Approximate values: calculated results with some random noise added.

In the approximate HSE description of a substitutional Te impurity (Ge or Si site) at the Si0.5Ge0.5-on-Si(001) interface (1.69×10¹⁴ per cm²) (remark: the alloy is an ordered stand-in), the E(impurity at interface) − E(impurity in bulk Si) is -0.06 eV.
System: the 2D heterostructure GaS/SnSe2 (remark: this method failed a lab check: barrier for holes); functional: approximate r²SCAN+rVV10 with HSE06 band edges; VBO (SnSe2 relative to GaS): about 0.08 eV.
Going by approximate r²SCAN+rVV10, the work of interfacial separation per unit area for the interface between Mo (110) and ZnO (11−20) (remark: this method failed a lab check: a work of adhesion's change between two substrates) should be 1.54 J/m².
The approximate r²SCAN+rVV10 number for the interface separation energy of Fd-3m LaNi2(110) on P42/mnm Ti2N(110) is 3.6 J/m².
At the approximate r²SCAN level, the lowest energy found relative to the nearest-neighbour configuration for defects 5.15 Å apart in charge state +2 for F on O's site next to Zr on La's site in hexagonal La2O3 (P-3m1) is about 0.27 eV.
The approximate HSE (0/-1) thermodynamic transition level above the valence band edge for oxygen incorporated on the sulfur sublattice next to rhenium incorporated on the molybdenum sublattice in 2H-molybdenum disulphide (remark: at or just beyond a band edge in HSE06) is about 1.75 eV.
System: silicon on a lattice site next to tin on a lattice site in diamond (carbon); functional: approximate r²SCAN; lowest energy found relative to the nearest-neighbour configuration for defects 2.52 Å apart in charge state 0: about -3.73 eV.
We report the approximate r²SCAN energy at the Ga site in bulk In0.25Ga0.75N relative to the main interface site for Zn substituting for Ga or In at the In0.25Ga0.75N/GaN(0001) interface (2.85×10¹⁴ per cm²) as about 0.00 eV.
The approximate HSE value of the barrier to migration in the [0 1 0] direction for Ga_i migration in orthorhombic yttrium trifluoride (q=+1) is about 0.33 eV.
Note on a substitutional Be impurity (Ge or Si site) at the Si0.75Ge0.25-on-Si(001) interface (1.69×10¹⁴ per cm²) (remark: the alloy is an ordered stand-in): E(impurity at interface) − E(impurity in bulk Si) with approximate r²SCAN is about -0.3 eV.
As for a crystalline W3HfC4 gate on a-HfO2, with 4.5 interfacial O atoms per nm² (remark: a learned potential made the glass), the work of separation with slabs frozen at the interface geometry with approximate r²SCAN comes out at 2.8 J/m².
For β-Al0.75Ga1.25O3/β-Al1.5In0.5O3 on β-AlIn0.25Ga0.75O3(001), the CBO (β-Al1.5In0.5O3 relative to β-Al0.75Ga1.25O3) expected from approximate dielectric-dependent hybrid with spin–orbit coupling is about 0.0 eV.
Modelling TaB2 on AlN(10-10) (remark: this method failed its lab check) with approximate r²SCAN with HSE06 band edges, one finds that the p-type Schottky barrier height is about 3.5 eV.
Going by approximate HSE, the interface segregation energy with respect to a bulk-like site in InP for S substituting for As or P at the In0.5Ga0.5As/InP(001) interface (1.43×10¹⁴ per cm²) should be about -0.06 eV.
Going by approximate HSE, the energy of the highest-lying transition state in which the impurity atom moves for diffusion of the Al_Sn-v_Sn complex in rutile stannic oxide (q=-5) (remark: The guest and the vacancy have formal charges of one sign, so they may repel, and be kept together only by the definition) should be about 1.9 eV.
At the approximate r²SCAN+rVV10 with HSE06 band edges level, the p-type Schottky barrier height for a TiRu (100) contact on ScN (100) (remark: this method failed a lab check: a barrier's change between two metals on one substrate) is 0.9 eV.
